Surrogate-model predictions

1. TiSi (110) [Pnma] on top of NbTe₂ (101̄) [C2/m]: ML-r2SCAN+rVV10 separation work 0.96 J m⁻²
2. Be (0001) deposited on diamond-type C (110): ML-r2SCAN+rVV10 (remark: this method failed its lab check) ideal work of separation (W_sep) 3.91 J m⁻²
3. Ru (0001) [P6₃/mmc] on top of TeO₃ (011̄2) [R3̄c]: ML-r2SCAN+rVV10 (remark: this method failed a lab check: work of separation) separation work 3.77 J m⁻²
4. TmAu (100) [Pm3̄m] on top of MoN (101̄0) [P6₃mc]: ML-r2SCAN+rVV10 separation work 3.43 J m⁻²
5. P63/mcm Zr5Ge3(10-10) on Pm-3m NbRh3(110): ML-r2SCAN+rVV10 separation work 4.82 J m⁻²
6. C (110) [Fd3̄m] on top of CuAlTe₂ (110) [I4̄2d]: ML-r2SCAN+rVV10 separation work 2.14 J m⁻²
7. As₂Se₃ (010) [P2₁/c] on top of KSmS₂ (101̄4) [R3̄m]: ML-r2SCAN+rVV10 separation work 0.32 J m⁻²
8. Ni₃Sn₄ (201̄) [C2/m] on top of Nb₅Se₄ (100) [I4/m]: ML-r2SCAN+rVV10 separation work 0.81 J m⁻²
9. P-3m1 Ta2C(10-10) on P2/c ZnWO4(010): ML-r2SCAN+rVV10 (remark: this method failed a lab check: work of separation) separation work 2.67 J m⁻²
10. Rh (100) [Fm3̄m] on top of W (100) [Im3̄m]: ML-r2SCAN+rVV10 separation work 6.01 J m⁻²
11. Cmcm ZrSi(010) on F-43m ZnS(100): ML-r2SCAN+rVV10 (remark: this method failed a lab check: work of separation) separation work 1.45 J m⁻²
12. Pb(001) on Y-ended YB2(0001) (aluminium diboride structure): ML-r2SCAN+rVV10 (remark: this method has passed no lab check, and failed one on pairs that react) ideal work of separation (W_sep) 1.67 J m⁻²
13. Pd (001) deposited on Co-ended CoSi (111): ML-r2SCAN+rVV10 (remark: this method has passed no lab check, and failed one on pairs that react) ideal work of separation (W_sep) 3.98 J m⁻²
14. TiGa₃ (001) [I4/mmm] on top of NbIr₃ (110) [Pm3̄m]: ML-r2SCAN+rVV10 separation work 4.95 J m⁻²
15. Pt₆Si₅ (001) [P2₁/m] on top of Cs₂PtCl₆ (111) [Fm3̄m]: ML-r2SCAN+rVV10 (remark: this method failed a lab check: work of separation) separation work 0.7 J m⁻²
16. BaSe₃ (100) [P4̄2₁m] on top of InSe (0001) [P6̄m2]: ML-r2SCAN+rVV10 separation work 0.27 J m⁻²